Compound & Space group & Functional & dip reflectivity R_dip [%] \\
\hline
Ag3 S4 Se1 & No. 31 & ML-r2SCAN meta-GGA & 18.1 \\